Approximate values from a learned model for possibly hypothetical materials (not simulated directly)

## hexagonal Ca2Y3Bi3 (P63/mcm)
ML-r²SCAN results
resistivity ρ at 300 K: 88 micro-ohm cm